a-Si<sub>0.42</sub>W<sub>0.29</sub>Zn<sub>0.21</sub>In<sub>0.08</sub>O<sub>2.04</sub> / ML-r2SCAN+rVV10 (remark: a learned potential made the glass) / volumetric mass density: 4.36 g/cm³
Ni<sub>3</sub>Ge [Pm-3m, no. 221], neutral Vac<sub>Ni</sub>, Ni-rich conditions / ML-r2SCAN meta-GGA / formation energy E<sub>f</sub>: 1.21 eV